Surrogate-model predictions

At the estimated r2SCAN+rVV10 level, the ε-GaSe(0001)/tetragonal AgTcO$_{4}$(112) interface shows a work of separation per unit area of 0.27 J m⁻².
At the estimated r2SCAN+rVV10 level, the cubic SrPd$_{2}$(111)/orthorhombic PbBr$_{2}$(001) interface (remark: this method failed a lab check: work of separation) shows a work of separation per unit area of 1.05 J m⁻².
At the estimated r2SCAN+rVV10 level, the tetragonal TiAl$_{3}$(112)/wolframite-type InNbO$_{4}$(110) interface (remark: this method failed a lab check: work of separation) shows a work of separation per unit area of 1.69 J m⁻².
According to estimated r2SCAN+rVV10, R-3m Sr2NBr(0001) on P21/m PbTi3O7(101) has a work of separation per unit area of 0.82 J m⁻².
At the estimated r2SCAN+rVV10 level, the cubic TaN(100)/face-centered cubic Pb(111) interface shows a work of separation per unit area of 1.09 J m⁻².
According to estimated r2SCAN+rVV10, Pa-3 RuTe2(100) on I-42m Cu2CdGeTe4(001) has a work of separation per unit area of 0.73 J m⁻².
According to estimated r2SCAN+rVV10, the tetragonal TaO$_{2}$(100)/trigonal SrGeTeO$_{6}$(11$\bar{2}$2) interface (remark: this method failed a lab check: work of separation) has a work of separation per unit area of 1.97 J m⁻².
At the estimated r2SCAN+rVV10 level, Pnma NaMgF3(010) on P-3m1 CaI2(0001) shows a work of separation per unit area of 0.23 J m⁻².
According to estimated r2SCAN+rVV10, the cubic TaIr$_{3}$(110)/cubic Ca(100) interface has a work of separation per unit area of 3.14 J m⁻².
According to estimated r2SCAN+rVV10, Fm-3m HfC(100) on I41md TaAs(101) has a work of separation per unit area of 2.25 J m⁻².
According to estimated r2SCAN+rVV10, the orthorhombic NbB(010)/rhombohedral AgInO$_{2}$(01$\bar{1}$2) interface (remark: this method failed a lab check: work of separation) has a work of separation per unit area of 2.65 J m⁻².
At the estimated r2SCAN+rVV10 level, the hexagonal Ru(0001)/monoclinic V$_{2}$Se$_{9}$(110) interface (remark: this method failed a lab check: work of separation) shows a work of separation per unit area of 2.37 J m⁻².